Rough figures, taken from calculations and perturbed at random

- monoclinic hafnium dioxide, F atom occupying an O lattice site paired with a Mg atom occupying a Hf lattice site: approximate HSE06 hybrid DFT (remark: the host may rearrange around F_O–Mg_Hf(+1)) complex binding energy for F_O^{•} + Mg_Hf^{×} ⇌ (F_O-Mg_Hf)^{•} (energy cost of separating the pair) 0.44 eV
- sapphire (aluminium oxide), C atom occupying an O lattice site paired with a vacancy on the O sublattice: approximate HSE06 hybrid DFT (remark: the host may rearrange around C_O–v_O(-2)) complex binding energy for C_O′′ + V_O^{×} ⇌ (C_O-V_O)′′ (energy cost of separating the pair) 0.46 eV